Within ML-DFT-r2SCAN, Na₃PdSc₃O₈ (R-3m) is found to have a ΔH_f of -2.61 eV/atom.
Sr₂PtGa (P2₁/m) was studied in ML-DFT-r2SCAN, where its r2SCAN plasma frequency equals 3.31 eV.
Within ML-DFT-r2SCAN, CsLi₂Cd₂F₇ (I4/mmm) is found to have an average electron effective mass of 0.57 m₀.
Within ML-DFT-r2SCAN, Sb₃Hf in contact with Al₂O₃ (remark: a learned potential made the glass; this method failed a lab check) is found to have a Φ_m,eff of 4.48 eV.
ordered Ga₀.₃₇₅Al₀.₆₂₅N (I-43m) was studied in ML-DFT-HSE06, where its predicted bandgap energy equals 4.44 eV.
Tl(0001) on SiC(11−20) (4H structure) was studied in ML-r2SCAN+rVV10 with HSE06 band edges, where its Schottky barrier to the conduction band equals 1.54 eV.
Within ML-r2SCAN with HSE06 band edges, CaBi₂ in contact with In₂AsP(001) (remark: this method failed a lab check) is found to have a Schottky barrier to the conduction band of -0.29 eV.
RuAl(110) on a fluorite-type CeO₂(111) substrate was studied in ML-r2SCAN+rVV10 (remark: this method failed a lab check), where its interface separation energy equals 1.90 J m⁻².